Pnma PbBi2S4 (001) grown on F-43m gallium phosphide (110)
functional: ML-r2SCAN+rVV10
remark: this method failed a lab check
W_sep: 0.69 J/m2

amorphous Co91Zr9
functional: ML-r²SCAN
remark: a learned potential made the glass
energy of formation ΔEf: 0.03 eV atom⁻¹

amorphous Se60As17Ge15Sb8
functional: an ML model of a learned potential
density ρ: 4.30 g/cm³

Os(CO3)2(010) surface (P21/c)
functional: ML-r2SCAN+rVV10
surface energy σ: 0.68 J/m2

Mg2HgNi3O6 (R-3m)
functional: ML-r2SCAN+U
ΔEf: -1.64 eV atom⁻¹

double-layer Nb2GeTe4
functional: ML-r2SCAN+rVV10
remark: this method failed a lab check
work of separation W_sep: 0.328 J/m2

Pb3Si on amorphous HfO2
functional: ML-r²SCAN
remark: a learned potential made the glass
work of adhesion Wad for rigid separation: 0.39 J/m2

amorphous S57La30Sb13
functional: ML-r2SCAN+D3
remark: a learned potential made the glass
per-atom formation energy: -1.45 eV atom⁻¹

Ta2O3 (Cmcm)
functional: ML-r2SCAN+rVV10
estimated VBM–CBM gap: 0.00 eV

C15H20O2 (Cc)
functional: ML-HSE06
electronic dielectric constant: 2.60

Al(001) on Ti-ended Ti5Si3(10−11) (Mn5Si3 structure)
functional: ML-r2SCAN+rVV10
remark: this method failed a lab check
W_sep: 2.99 J/m2

RbLiGe (C2/m)
functional: ML-r2SCAN+rVV10
ΔEf: -0.24 eV atom⁻¹

Zr4Sc2Cd2IrPt9 (P2/m)
functional: ML-r²SCAN
Drude plasma frequency: 3.90 eV

amorphous Bi88La8O4 at 2.475 g/cm³
functional: ML-r²SCAN
remark: a learned potential made the glass
low-frequency dielectric constant: 26.4

MnCu4Sn(311) surface (F-43m)
functional: ML-r²SCAN
meta-GGA (r2SCAN) adsorption energy for *O: -0.16 eV

film of Pd2B on α-Ga2O3 (0001)
functional: ML-r2SCAN with HSE06 band edges
remark: this method failed a lab check
electron injection barrier: 1.06 eV